Estimates, from a fitted model

# ML-estimated in-plane lattice constant [Å]; ML-estimated enthalpy of formation ΔH_f [eV per atom]; ML-estimated volume per atom [Å³]
BH<sub>8</sub>Hg<sub>4</sub>N<sub>2</sub>O<sub>3</sub>Zn<sub>2</sub> [P321, no. 150]: 8.77 -0.57 13.04
Ti<sub>0.71</sub>Zr<sub>0.29</sub>Te<sub>2</sub> [P-3m1, no. 164]: 3.934 -0.8 27.5
TiPt<sub>2</sub> [I4/mmm, no. 139]: 3.349 -0.8 15.23
As<sub>2</sub>GaNd [I4<sub>1</sub>/amd, no. 141]: 6.76 -1.0 22.5
PrSbPd [F-43m]: 5.905 -1.2 24.3
Nb<sub>2</sub>AsB<sub>0.25</sub>C<sub>0.75</sub> [P6<sub>3</sub>/mmc, no. 194]: 3.364 -0.74 14.11
YMn2.06Zn12.23Al4.1634P3.5466 [Fd-3m]: 13.23 -0.32 15.67
KNa<sub>0.97</sub>Ni<sub>2</sub>Bi<sub>0.03</sub>F<sub>6</sub> [Pm-3m, no. 221]: 4.955 -2.6 12.43
SnSO [P2<sub>1</sub>3, no. 198]: 6.74 -1.2 17.83
GeLi<sub>2</sub>Mg [Fm-3m, no. 225]: 6.45 -0.42 16.28
KY<sub>3</sub>SiS<sub>7</sub> [P6<sub>3</sub>, no. 173]: 9.81 -1.9 21.5
SrFeS<sub>2.9194</sub>Se<sub>0.0596</sub> [Pm-3m, no. 221]: 7.60 -1.2 21.4
TiRu<sub>0.96</sub>As<sub>0.04</sub> [Pm-3m, no. 221]: 3.198 -0.78 14.48
TmB2Si2 [P4/mbm]: 4.203 -0.50 13.14
Fe3Ge0.8P0.2 [Fm-3m]: 7.34 -0.15 12.17
Mn<sub>0.97</sub>Co<sub>0.03</sub>Se [P4/nmm, no. 129]: 4.836 -0.79 23.8